Approximate values from a learned model for possibly hypothetical materials (not calculations).

SnCuHo3S7 (No. 173), (10-10) facet, from the bulk band edges / ML-r2SCAN (remark: 4f levels left out) / ionization energy: 5.84 eV
BaZnGeSe4 (I-4), (100) surface, from the bulk band edges / ML-HSE06 / ionization energy: 6.38 eV
W2InFeO8 (No. 164), (0001) facet, from the bulk band edges / ML-r²SCAN+U / ionization energy: 6.46 eV
CaRbH2F (No. 123), (101) facet, from the bulk band edges / ML-r2SCAN / ionization energy: 4.00 eV
WRhYO6 (No. 33), (210) facet, from the bulk band edges / ML-HSE06 / ionization energy: 6.89 eV
CrScF5 (No. 129), (001) facet, from the bulk band edges / ML-HSE06 / ionization energy: 6.56 eV
MnLaSbO (No. 129), (107) facet, from the bulk band edges / ML-HSE06 / ionization energy: 4.02 eV
cadmium orthovanadate (No. 64), (201) facet, from the bulk band edges / ML-HSE06 / ionization energy: 8.20 eV
NpPaMg2O8 (No. 65), (110) facet, from the bulk band edges / ML-r2SCAN / ionization energy: 7.05 eV
SnMnLi2O4 (No. 119), (001) facet, from the bulk band edges / ML-r²SCAN+U / ionization energy: 3.85 eV
ZnTbTlTe3 (No. 146), (0001) facet, from the bulk band edges / ML-HSE06 (remark: 4f levels left out) / ionization energy: 4.39 eV
indium(I) tetrafluoroborate (No. 31), (110) facet, from the bulk band edges / ML-r2SCAN / ionization energy: 7.09 eV
PdTaF6 (I4/mmm), (105) surface, from the bulk band edges / ML-HSE06 / ionization energy: 7.83 eV
ordered Rb0.5Na0.5H2F3 (No. 62), (102) facet, from the bulk band edges / ML-HSE06 / ionization energy: 10.13 eV
ordered In0.5Al0.5P (No. 122), (110) facet, from the bulk band edges / ML-r2SCAN / ionization energy: 5.70 eV
Be4ZnO5 (No. 4), (110) facet, from the bulk band edges / ML-HSE06 / ionization energy: 7.64 eV